| Compound | Theory | Remark | Result |
|---|---|---|---|
| P-1 CaGe2O5(010) on R-3m RbDyO2(0001) | ML-r2SCAN+rVV10 with HSE06 band edges | 4f levels left out | VBM of CaGe2O5 relative to RbDyO2 -3.66 eV |
| I4_1/a BaWO4(001) on an I4_1/a SrMoO4(001) substrate | ML-r2SCAN+rVV10 with HSE06 band edges | - | VBM of BaWO4 relative to SrMoO4 -0.03 eV |
| Pnma LaBO3(011) on R-3c Ga2O3(0001) | ML-r2SCAN+rVV10 with HSE06 band edges | - | VBM of LaBO3 relative to Ga2O3 -0.16 eV |
| I4mm Pb2ZrTiO6(110) [perovskite (100)] on a P-1 HfZrO4(101) [baddeleyite (-101)] substrate | ML-r2SCAN+rVV10 with HSE06 band edges | - | VBM of Pb2ZrTiO6 relative to HfZrO4 0.84 eV |
| I-42d CuGaS2(101) on Fd-3m Ge(110), fit 2 | ML-r2SCAN+rVV10 with HSE06 band edges | - | VBM of CuGaS2 relative to Ge -1.14 eV |
| Pnma ScAlO3(100) on a Pnma Sb2Se3(100) substrate | ML-r2SCAN+rVV10 with HSE06 band edges | - | VBM of ScAlO3 relative to Sb2Se3 -2.29 eV |
| I-42d AgAlTe2(101) on a P2/c InTaO4(010) substrate | ML-r2SCAN+rVV10 with HSE06 band edges | - | VBM of AgAlTe2 relative to InTaO4 3.01 eV |
| Pnnm RuAs2(101) on a P-43m Cu3TaS4(100) substrate | ML-r2SCAN+rVV10 with HSE06 band edges | - | VBM of RuAs2 relative to Cu3TaS4 1.18 eV |
| Imma Ca3GeO(001) on Fd-3m Si(110) | ML-r2SCAN+rVV10 with HSE06 band edges | - | VBM of Ca3GeO relative to Si 0.75 eV |
| Fm-3m K2O(111) on a Fm-3m Cs2SnCl6(111) substrate | ML-r2SCAN+rVV10 with HSE06 band edges | - | VBM of K2O relative to Cs2SnCl6 2.75 eV |
| Cmc21 K2Se3(010) on Fddd InOF(011) | ML-r2SCAN+rVV10 with HSE06 band edges | - | VBM of K2Se3 relative to InOF 2.32 eV |
| P2_12_12_1 GeF2(101) on a Pca2_1 HfO2(110) substrate | ML-r2SCAN+rVV10 with HSE06 band edges | - | VBM of GeF2 relative to HfO2 0.95 eV |
| Pa-3 PtAs2(110) on a Pm-3m RbAu(110) substrate | ML-r2SCAN+rVV10 with HSE06 band edges | - | VBM of PtAs2 relative to RbAu -0.11 eV |
| Fm-3m BaO(100) on a R-3c LaAlO3(11-20) substrate | ML-r2SCAN+rVV10 with HSE06 band edges | - | VBM of BaO relative to LaAlO3 2.04 eV |
| P-4m2 AlGaAs2(112) [zincblende (110)] on P21/m TiS3(001) | ML-r2SCAN+rVV10 with HSE06 band edges | - | VBM of AlGaAs2 relative to TiS3 0.48 eV |
| Fm-3m CdO(100) on a F-43m AlP(100) substrate | ML-r2SCAN+rVV10 with HSE06 band edges | - | VBM of CdO relative to AlP -1.25 eV |
| Fm-3m ScN(100) on an I-42d CuInTe2(110) substrate | ML-r2SCAN+rVV10 with HSE06 band edges | - | VBM of ScN relative to CuInTe2 -0.39 eV |
| Fm-3m SnF3(100) on an I-4 ZnAl2Se4(100) substrate | ML-r2SCAN+rVV10 with HSE06 band edges | - | VBM of SnF3 relative to ZnAl2Se4 -1.25 eV |
| P2_12_12_1 BaSiO3(001) on a P2_12_12_1 Ag2SiO3(010) substrate, lattice match 2 | ML-r2SCAN+rVV10 with HSE06 band edges | - | VBM of BaSiO3 relative to Ag2SiO3 -1.30 eV |
| P6_3/mmc MoSe2(0001) on a Fm-3m LaP(100) substrate | ML-r2SCAN+rVV10 with HSE06 band edges | - | VBM of MoSe2 relative to LaP -0.89 eV |
| Fm-3m SrO(100) on a R-3m MgAl2Se4(0001) substrate | ML-r2SCAN+rVV10 with HSE06 band edges | - | VBM of SrO relative to MgAl2Se4 0.36 eV |
| Cmcm CsCuO(110) on a F-43m ZrCoBi(110) substrate | ML-r2SCAN+rVV10 with HSE06 band edges | - | VBM of CsCuO relative to ZrCoBi -0.45 eV |
| Imma SiB3(110) on a F-43m InP(110) substrate | ML-r2SCAN+rVV10 with HSE06 band edges | - | VBM of SiB3 relative to InP -0.14 eV |
| Ia-3 Tm2O3(110) on a Pbam PbZrO3(011) substrate | ML-r2SCAN+rVV10 with HSE06 band edges | 4f levels left out | VBM of Tm2O3 relative to PbZrO3 -0.84 eV |
| R-3m KYS2(0001) on a Pnma Cs2S(001) substrate | ML-r2SCAN+rVV10 with HSE06 band edges | - | VBM of KYS2 relative to Cs2S -0.69 eV |
| Fm-3m NaI(100) on a Pm-3m SrTiO3(110) substrate | ML-r2SCAN+rVV10 with HSE06 band edges | - | VBM of NaI relative to SrTiO3 1.03 eV |
| Pca2_1 HfO2(100) on a Pnma GdAlO3(100) substrate | ML-r2SCAN+rVV10 with HSE06 band edges | 4f levels left out | VBM of HfO2 relative to GdAlO3 0.17 eV |
| Fm-3m Xe(100) on a P6_3mc InN(0001)A substrate | ML-r2SCAN+rVV10 with HSE06 band edges | - | VBM of Xe relative to InN -2.56 eV |
| Fm-3m RbF(100) on a R-3m B6O(01-12) substrate | ML-r2SCAN+rVV10 with HSE06 band edges | - | VBM of RbF relative to B6O -3.92 eV |
| P4/nmm LaCuOS(101) on a P6_3/mmc InSe(0001) substrate | ML-r2SCAN+rVV10 with HSE06 band edges | - | VBM of LaCuOS relative to InSe 0.91 eV |
| P2_1/m ZrSe3(001) on a F-43m ZnTe(110) substrate | ML-r2SCAN+rVV10 with HSE06 band edges | - | VBM of ZrSe3 relative to ZnTe -0.49 eV |
| C2/m MnAsS3(001) on a Fm-3m Rb2PtCl6(100) substrate | ML-r2SCAN+rVV10 with HSE06 band edges | - | VBM of MnAsS3 relative to Rb2PtCl6 0.03 eV |